Rough figures, taken from calculations and perturbed at random

{"compound": "wurtzite ZnO", "system": "1NN complex of a vacancy on the Zn sublattice with Li substituting for Zn", "method": "approximate HSE06", "remark": "Li_Zn–v_Zn(+1) can rearrange into a lower defect", "transition level above valence band (+1/0) [eV]": 0.2}
{"compound": "monoclinic ZrO2", "system": "Cl atom occupying an O site next to a Ge atom occupying a Zr site", "method": "approximate HSE06", "binding energy in the neutral charge state [eV]": 2.2}
{"compound": "diamond-cubic Ge", "system": "complex of H at an interstitial site and Sb occupying one Ge site at nearest-neighbour separation", "method": "approximate HSE06", "neutral binding energy [eV]": 1.72}
{"compound": "Hf0.5Zr0.5O2 in hafnia's polar orthorhombic form, with Hf and Zr in alternate (001) planes", "system": "Mg_Hf-N_O pair", "method": "approximate HSE06", "remark": "the host may rearrange around Mg_Hf–N_O(0)", "transition level above valence band (0/-1) [eV]": 2.17}
{"compound": "β-Ga2O3", "system": "V_Ga-H_i pair", "method": "approximate HSE06", "remark": "v_Ga–H_i can rearrange into a lower defect; v_Ga can rearrange into a lower defect", "energy gain upon v_Ga(-3) + H_i(+1) → v_Ga–H_i(-2) [eV]": 2.31}
{"compound": "cuprite Cu2O", "system": "1NN complex of Na on the Cu sublattice with substitutional N on the O site", "method": "approximate HSE06", "binding energy for all-neutral constituents [eV]": -0.59}
{"compound": "2H-MoS2", "space_group": "P63/mmc", "system": "complex of a F atom occupying a S site and substitutional Re on the Mo sublattice", "method": "approximate HSE06", "remark": "the donor level of Re_Mo is probably too deep", "binding energy, neutral complex from neutral partners [eV]": 0.79}
{"compound": "monoclinic HfO2", "system": "substitutional Ba on the Hf sublattice next to a Sn atom occupying a Hf site", "method": "approximate HSE06", "fixed-charge binding energy for Ba_Hf(-1) + Sn_Hf(0) → Ba_Hf–Sn_Hf(-1) [eV]": 0.51}
{"compound": "Si", "space_group": "Fd-3m", "system": "interstitial B with charge +1, diamond-cubic", "method": "approximate r2SCAN", "migration enthalpy (in all three dimensions) [eV]": 0.66}
{"compound": "periclase (MgO)", "system": "nearest-neighbour pair of substitutional B on the Mg site and a single Na atom replacing Mg", "method": "approximate HSE06", "-1/-2 ionization level above the VBM [eV]": 6.72}
{"compound": "NiSi2", "space_group": "Fm-3m", "system": "diffusing He interstitials, fluorite-type", "method": "approximate r2SCAN", "kinetic barrier to long-range diffusion (in all three dimensions) [eV]": 3.66}
{"compound": "HfSiO4", "space_group": "I41/amd", "system": "+2 state of Pd_i, zircon-type", "method": "approximate r2SCAN", "rate-limiting migration barrier (along [0 0 1]) [eV]": 0.89}
{"compound": "wurtzite GaN", "system": "As on N's site next to Ge on Ga's site", "method": "approximate HSE06", "binding energy with the Fermi level at mid-gap [eV]": -0.02}
{"compound": "Rh", "space_group": "Fm-3m", "system": "W hopping via vacancies, fcc, on Rh's site, paired with a vacancy of Rh", "method": "approximate r2SCAN", "hopping barrier for long-range diffusion (in all three dimensions) [eV]": 2.3}
{"compound": "La2O3", "space_group": "P-3m1", "system": "Ti on interstitial sites, q = +4, hexagonal", "method": "approximate r2SCAN", "remark": "The lowest form's or the saddle's largest moves, in the smaller cell and then in HSE06, add up to over 0.8 Å, so HSE06's value is less sure", "diffusion barrier (within the (0 0 1) plane) [eV]": 1.33}
{"compound": "α-quartz SiO2", "system": "complex of C at an O site and a Li_i interstitial", "method": "approximate HSE06", "transition level above valence band (0/-1) [eV]": 4.38}